Estimates for ideal, clean interfaces

a film of Zr2Si(101) [I4/mcm] on WSi2(101) [I4/mmm] was studied in ML-r²SCAN+rVV10, where its work of separation equals 3.75 J/m².

Au(001) on Zr-ended ZrB2(0001) (aluminium diboride structure) was studied in ML-r²SCAN+rVV10 (remark: this method has passed no lab check, and failed one on pairs that react), where its work of separation equals 4.3 J/m².

I4/mcm Cr5B3(101) on Pm-3m MgAg(110) was studied in ML-r²SCAN+rVV10, where its work of separation equals 2.92 J/m².

a film of NiSb(10-10) [P6_3/mmc] on Co(111) [Fm-3m] was studied in ML-r²SCAN+rVV10, where its work of separation equals 2.08 J/m².

Within ML-r²SCAN+rVV10, a film of Al(100) [Fm-3m] on Nb3S4(10-10) [P6_3/m] is found to have a work of separation of 1.69 J/m².

a film of Tb2O2Te(101) [I4/mmm] on TiO2(110) [P4_2/mnm] was studied in ML-r²SCAN+rVV10, where its work of separation equals 1.24 J/m².

a film of YNi2(110) [Fd-3m] on TaSb2(10-1) [C2/m] was studied in ML-r²SCAN+rVV10, where its work of separation equals 2.41 J/m².

a film of ZrGe(001) [Pnma] on MgTe(10-10) [P6_3mc] was studied in ML-r²SCAN+rVV10 (remark: this method failed a lab check: work of separation), where its work of separation equals 0.81 J/m².

Within ML-r²SCAN+rVV10, a film of Pd3Sn(110) [Pm-3m] on AgCl(100) [Fm-3m] (remark: this method failed a lab check: work of separation) is found to have a work of separation of 1.6 J/m².

a film of PbSb2O6(10-11) [P-31m] on Ge(111) [Fd-3m] was studied in ML-r²SCAN+rVV10, where its work of separation equals 1.64 J/m².

Within ML-r²SCAN+rVV10, a film of ScSi(111) [Cmcm] on Sr3BiN(100) [Pm-3m] (remark: this method failed a lab check: work of separation) is found to have a work of separation of 1.28 J/m².

Within ML-r²SCAN+rVV10, a film of Cu2SnTe3(010) [Imm2] on Ba2PbO4(001) [I4/mmm] (remark: this method failed a lab check: work of separation) is found to have a work of separation of 0.62 J/m².

a film of TaRu(101) [P4/mmm] on WC(11-20) [P-6m2] was studied in ML-r²SCAN+rVV10, where its work of separation equals 4.87 J/m².

a film of ScGe(001) [Cmcm] on ZrNi3(10-11) [P6_3/mmc] was studied in ML-r²SCAN+rVV10, where its work of separation equals 3.57 J/m².

a film of La2Hf2O7(110) [Fd-3m] on ZrS3(001) [P2_1/m] was studied in ML-r²SCAN+rVV10, where its work of separation equals 0.37 J/m².

Pm-3m TlCl(110) on R-3m NaRhO2(0001) was studied in ML-r²SCAN+rVV10, where its work of separation equals 0.94 J/m².